Output of a DFT surrogate for real and hypothetical materials (not simulated directly).

RbTl₂InCl₄ (#10) by ML-r2SCAN+rVV10 -> ΔEf -1.4 eV per atom
Na₂H₁₅C₁₆N₂Cl₃ (#1) by ML-r2SCAN+rVV10 -> ΔEf -0.2 eV per atom
HgW18S35 (P3m1) by ML-r2SCAN -> ΔEf -0.8 eV per atom
NbN₂ (#71) by ML-r2SCAN -> ΔEf -0.7 eV per atom